Estimates, from a fitted model

Columns: ML-estimated IP [electronvolts]; ML-estimated fundamental band gap [electron-volts]; ML-estimated formation enthalpy [eV/atom]
Zn0.81Ge1.19N2 | 6.8 3.17 -0.40
Sr0.99Nd0.01HfO3 | 6.7 6.16 -3.7
Zn0.95Cd0.05S | 7.2 3.52 -1.0
CH6NPtCl3 | 6.9 2.73 -0.49
K6AlIn4As7 | 3.6 1.07 -0.56
NiAsS3 | 6.2 1.28 -0.33
CsK2As | 1.8 0.90 -0.48
InH5CCl3N2 | 7.2 3.88 -0.57
KNa2As | 2.6 1.02 -0.53
K2RbAs | 2.0 0.85 -0.46
Os0.85Ru0.15O2 | 5.8 0.62 -1.1
Zn0.4Sn1.6N2 | 5.3 1.39 0.02
SnH5CCl3N2 | 6.8 3.42 -0.49
SiF5CBr3N2 | 8.5 4.59 -1.2
NiHg2S6 [P42/nmc] | 5.8 1.34 -0.24
As0.1Ge0.9 | 5.0 0.67 0.00